At the ML-r2SCAN level, MnAuSb [F-43m] shows an E_f of -0.19 eV per atom.
At the ML model of a dielectric-dependent hybrid with spin–orbit coupling level, β-Al1.5In0.25Ga0.25O3/β-Al0.75In0.25GaO3 on β-Al1.25Ga0.75O3(001) (remark: this method failed a lab check) shows a valence-band edge of β-Al1.5In0.25Ga0.25O3 above that of β-Al0.75In0.25GaO3 of -0.27 eV.
According to ML-r2SCAN, Yb6O13 [Fmmm] has an E_f of -2.59 eV per atom.
At the ML-r²SCAN+rVV10 level, Pt3Sn(111) in contact with tetragonal zirconia-type ZrO2(001) (remark: this method failed a lab check) shows an interfacial work of separation of 0.89 J/m2.
According to ML-r²SCAN with HSE06's shift, amorphous Ba86Nb14 oxide (remark: a learned potential made the glass; this method failed a lab check) has a predicted Tauc bandgap Eg of 3.93 eV.
At the ML-r2SCAN level, orthorhombic cadmium diphosphide(100) shows an ionization potential (IP) of 4.82 eV.
At the ML-r²SCAN with HSE06 band edges level, C_{N} in Li8N2Te [I41md] (under the most favorable growth conditions for the defect) (remark: further charges may be stable) shows a defect formation energy with EF halfway between the VBM and CBM of 2.01 eV.
At the ML-r2SCAN level, Ru3PdH2 [Pmmm] shows a predicted Eg of 0.00 eV.